Crystal	Space group	Theory	Predicted band gap [eV]
CuPtS2	C2/m	ML-r2SCAN+U	0.00
orthorhombic ZnIr6Ag5	Cmmm	ML-r²SCAN	0.00
orthorhombic Ca2ScAg5Ge2Pd4	Imm2	ML-r²SCAN	0.00
monoclinic Mo6Li2NaH3O12	Cm	ML-r²SCAN	1.55
orthorhombic ZnCu3Y4	Pmmm	ML-r²SCAN	0.00
monoclinic BiAu2Cs4Sb	P2/m	ML-r2SCAN+rVV10	1.12
monoclinic Zr2Hf2Mn3	C2/m	ML-r²SCAN	0.00
Zr2Rh3Ir3	P-6m2	ML-r²SCAN	0.00